Neural-network predictions for materials that may not exist (not first-principles results)

formula & symmetry & case & theory & remark & result \\
\hline
Na6Ce3Mg3Zn2S14 & P1 & S vacancy & ML-DD-RSH-CAM & further charges may be stable & transition level above valence band (0/-1) 2.74 eV \\
NiTi(PO$_4$)$_2$ & R3, no. 146 & - & ML-r2SCAN+U and HSE06 & - & electronic permittivity 3.40 \\
Sn$_2$SiSe$_4$ & Cm, no. 8 & - & ML-r2SCAN+rVV10 & - & hole mass 0.47 m_e \\
Li$_5$Al$_{10}$Np$_3$V$_2$N$_{20}$ & P2$_1$, no. 4 & - & ML-r2SCAN & - & bulk modulus 150 GPa \\